# ML estimates for real and hypothetical materials (not calculations)

Calculations on the (100) surface of Cd7Ca3O2 in Cmmm with ML-r2SCAN yield a specific surface energy of 0.64 J/m2.
With ML-r²SCAN+rVV10 with HSE06 band edges, we obtain for P42/mnm RuO2(100) on Fm-3m NaF(100) (remark: this method failed a lab check) an n-type Schottky barrier of 4.53 eV.